Estimated by a model fitted to DFT

At the ML-predicted HSE06 level, the nearest-neighbour configuration of Sn on the Si sublattice and the Si vacancy in hafnon, HfSiO4 shows a pair binding energy for a Fermi level at mid-gap of 0.25 eV.
According to surrogate HSE06, a complex of Lu at a Zn site and Ta replacing a Zn atom in InGaZnO4 (P2/m) (an ordered alloy) (remark: shallow levels aren't counted) has a +4/+3 thermodynamic level below the CBM of 0.83 eV.
At the ML-HSE06 level, lutetium at a lanthanum site paired with an oxygen vacancy in rhombohedral LaAlO3 shows a binding energy associated with Lu_La(0) + v_O(+1) → Lu_La–v_O(+1) of 0.04 eV.
At the ML-HSE06 level, Na occupying one Sn site with a single Li atom replacing Sn as its nearest neighbour in rutile SnO2 (P42/mnm) (remark: shallow levels aren't counted) shows a location of ε(-4/-5) above the valence band edge of 2.74 eV.
At the surrogate HSE06 level, the 1NN complex of Y occupying one Sr site with one La atom in place of a host Ti atom in tetragonal SrTiO3 (remark: shallow levels aren't counted) shows a transition level above valence band (+1/0) of 0.62 eV.
According to ML-estimated HSE06, a nearest-neighbor pair of W substituting for Ga and Si at a Ga site in wurtzite GaN (P63mc) has an energy lowering upon pairing, Si_Ga(+1) + W_Ga(0) + e⁻ → Si_Ga–W_Ga(0) of 0.13 eV.
According to estimated HSE06, the In_Hf substitutional defect in the first coordination shell of P substituting for O in baddeleyite-type HfO2 (remark: shallow levels aren't counted) has a +6/+4 ionization level above the VBM of 1.26 eV.
At the estimated r2SCAN level, diffusing Ta interstitials carrying total charge -1 in SiGe (F-43m) (ordered zinc-blende) shows a migration barrier of 2 eV.
According to ML-predicted HSE06, an extra Ge atom between lattice sites as a nearest neighbour of Ni at an interstitial site in diamond-cubic Ge (remark: shallow levels aren't counted) has a thermodynamic +2/0 level above the valence band of 0.31 eV.
At the ML-HSE06 level, vacancy-mediated silicon diffusion in C (Fd-3m) (diamond-cubic, on C's site, paired with a vacancy of C, charge 0) shows a long-range migration barrier of 8.29 eV.
According to ML-predicted HSE06, cadmium substituting for indium next to magnesium replacing an indium atom in c-In2O3 (remark: shallow levels aren't counted) has a E(-1/-2) − E_VBM of 1.46 eV.
According to estimated r2SCAN, Ar interstitial in the 0 charge state in AlN (P63mc) (wurtzite) has a kinetic barrier to long-range diffusion of 0.88 eV.
According to ML-predicted HSE06, one O atom in an interstitial position in the first coordination shell of the Zn-on-Al substitution in B3 AlAs has a binding energy (attraction positive) for Zn_Al(-1) + O_i(0) → Zn_Al–O_i(-1) of 0.01 eV.
At the ML-HSE06 level, C on Ga's site next to C on O's site in beta-Ga2O3 (C2/m) shows a charge-neutral pair binding energy of 3.08 eV.
At the surrogate r2SCAN level, Sc migration by the vacancy mechanism in CaF2 (Fm-3m) (fluorite-type, on Ca's site, paired with a vacancy of Ca, charge -1) shows a migration energy of 2.44 eV.
According to ML-estimated HSE06, a complex of Fe at a Si site and interstitial Cu in low quartz (SiO2) (remark: shallow levels aren't counted) has a CBM-referenced depth of ε(+1/0) of 5.12 eV.